Surrogate-model predictions for materials that may not exist (not first-principles results).

[ML-HSE06 + spin-orbit coupling] GaAs1−xSbx (x = 0.625)/In0.6875Al0.3125As0.625P0.375 interface grown on In0.0625Al0.9375As(001): predicted bandgap of GaAs0.375Sb0.625 = 0.7 eV
[ML-HSE06 + spin-orbit coupling] InxGa1−xP (x = 0.25)/GaAs1−xSbx (x = 0.375) interface grown on GaAs(001): predicted bandgap of In0.25Ga0.75P = 1.9 eV
[ML-HSE06 + spin-orbit coupling] InxGa1−xP (x = 0.9375)/InxGa1−xP (x = 0.75) interface grown on InP(001): predicted bandgap of In0.9375Ga0.0625P = 1.4 eV
[ML-HSE06 + spin-orbit coupling] AlxGa1−xP (x = 0.25)/Al0.875Ga0.125As0.75P0.25 interface grown on GaAs(001): predicted bandgap of Al0.25Ga0.75P = 1.7 eV
[ML-HSE06 + spin-orbit coupling] Al0.625Ga0.375As0.3125P0.6875/In0.3125Al0.6875As0.25P0.75 interface grown on Ge(001): predicted bandgap of Al0.625Ga0.375As0.3125P0.6875 = 1.7 eV
[ML-HSE06 + spin-orbit coupling] CdS/Al0.625Ga0.375As0.5Sb0.5 on In0.625Al0.375As(001): predicted bandgap of CdS = 2.0 eV
[ML-HSE06 + spin-orbit coupling] InxAl1−xAs (x = 0.3125)/ZnxMg1−xSe (x = 0.375) interface grown on GaSb(001): predicted bandgap of In0.3125Al0.6875As = 1.2 eV
[ML-HSE06 + spin-orbit coupling] In0.1875Ga0.8125As0.5P0.5/Al0.5Ga0.5P on GaP(001): predicted bandgap of In0.1875Ga0.8125As0.5P0.5 = 1.6 eV
[ML-HSE06 + spin-orbit coupling] Al0.1875Ga0.8125As0.5P0.5/Al0.25Ga0.75As0.75Sb0.25 interface grown on GaAs(001): predicted bandgap of Al0.1875Ga0.8125As0.5P0.5 = 1.8 eV
[ML-HSE06 + spin-orbit coupling] InP/In0.0625Ga0.9375P0.625Sb0.375 on InP(110): predicted bandgap of InP = 1.4 eV
[ML-HSE06 + spin-orbit coupling] AlxGa1−xSb (x = 0.3125)/Al0.125Ga0.875As0.0625Sb0.9375 interface grown on Al0.375Ga0.625P(110): predicted bandgap of Al0.3125Ga0.6875Sb = 0.28 eV
[ML-HSE06 + spin-orbit coupling] InxGa1−xP (x = 0.3125)/MgS interface grown on Zn0.6875Cd0.3125S(001): predicted bandgap of In0.3125Ga0.6875P = 2.2 eV